Formula; Functional; Remark; n-type Schottky barrier height [eV]
monolayer arsenene/ZrN(100) interface; ML-r²SCAN+rVV10 with HSE06 band edges; this method failed a lab check; 0.31
monolayer BiOI on Td-WTe2; ML-r²SCAN+rVV10 with HSE06 band edges; this method failed a lab check; -0.10
monolayer ZrS2 on TiC(100); ML-r²SCAN+rVV10 with HSE06 band edges; this method failed a lab check; 0.30
monolayer ZrS2/Ga(010) interface; ML-r²SCAN+rVV10 with HSE06 band edges; this method failed a lab check; 0.37
monolayer MoSSe (S side down)/Ti(10-11) interface; ML-r²SCAN+rVV10 with HSE06 band edges; this method failed a lab check; 0.98
monolayer HfS2/Tl(10-10) interface; ML-r²SCAN+rVV10 with HSE06 band edges; this method failed a lab check; 0.24
monolayer MoSSe (S side down) on ZrSiS; ML-r²SCAN+rVV10 with HSE06 band edges; this method failed a lab check; 0.55
monolayer MoSSe (S side down)/Ru(0001) interface; ML-r²SCAN+rVV10 with HSE06 band edges; this method failed a lab check; 0.64
monolayer MoTe2/Nb2CS2 interface; ML-r²SCAN+rVV10 with HSE06 band edges; this method failed a lab check; 1.39
monolayer SnS2 on PtTe; ML-r²SCAN+rVV10 with HSE06 band edges; this method failed a lab check; 0.26
monolayer WSi2N4/TiC(100) interface; ML-r²SCAN+rVV10 with HSE06 band edges; this method failed a lab check; 1.39
monolayer SnO/CoSi2(110) interface; ML-r²SCAN+rVV10 with HSE06 band edges; this method failed a lab check; 1.59
monolayer BiOCl/Cd(0001) interface; ML-r²SCAN+rVV10 with HSE06 band edges; this method failed a lab check; -0.36
monolayer PdSe2/CoSi2(111) interface; ML-r²SCAN+rVV10 with HSE06 band edges; this method failed a lab check; 1.02
monolayer GaS/Zn(10-10) interface; ML-r²SCAN+rVV10 with HSE06 band edges; this method failed a lab check; 0.74
monolayer WSSe (Se side down)/PdBi2 interface; ML-r²SCAN+rVV10 with HSE06 band edges; this method failed a lab check; 0.66